Estimates, from a fitted model

Table 1. Selected properties of Ni0.513Ga0.0739Fe2.3881O4. ML-estimated thermal conductivity: 7.8 W/(m K)

Table 1. Selected properties of Sr4GdFe3O10. ML-estimated thermal conductivity: 2.55 W/(m K)

Table 1. Selected properties of Mn2Sr3Br10. ML-estimated thermal conductivity: 0.66 W/(m K)

Table 1. Selected properties of Pr0.5Nd0.5Sc0.95Sb. ML-estimated thermal conductivity: 0.51 W/(m K)

Table 1. Selected properties of CdInBr2.96N0.04. ML-estimated thermal conductivity: 0.340 W/(m K)

Table 1. Selected properties of Sr3GeS. ML-estimated thermal conductivity: 0.80 W/(m K)

Table 1. Selected properties of As0.4P1.6SnZn (I-42d, No. 122). ML-estimated thermal conductivity: 4.26 W/(m K)

Table 1. Selected properties of Li6Sn2O7. ML-estimated thermal conductivity: 6.8 W/(m K)